Estimated by a model fitted to DFT

| crystal | space group | system | functional | energy gain upon C_O(+4) + Li_i(+1) → C_O–Li_i(+5) [eV] |
|---|---|---|---|---|
| o-HfO2 | Pca21 | C_O-Li_i pair | estimated HSE06 | -0.3 |